Estimates for ideal, clean interfaces

compound	functional	work of separation [J/m²]
K2SiF6(110)/LaGaO3(001) interface	surrogate r2SCAN+rVV10	0.5